Ba4SnSiO8 (space group Pmc21) by ML-r2SCAN+rVV10 => formation enthalpy -2.94 eV per atom
NaUH2Br8 (space group P-1) by ML-r2SCAN+rVV10 => formation enthalpy -1.10 eV per atom